formula & space group & functional & remark & result \\
\hline
tetragonal Cu2CdSnS4(001)/hexagonal BeO(10-10) heterojunction & - & ML-r2SCAN+rVV10 with HSE06 band edges & - & valence band offset of Cu2CdSnS4 with respect to BeO 3.3 eV \\
monoclinic Ag2Al2O3F2 & C2/m & ML-r2SCAN & - & effective hole mass 3.1 m0 \\
amorphous Si49Se27Te24 & - & ML-r2SCAN & a learned potential made the glass & DC dielectric constant 9 \\
rhombohedral CaMnF6 & R-3m & ML-r2SCAN+U & - & compression modulus 62 GPa \\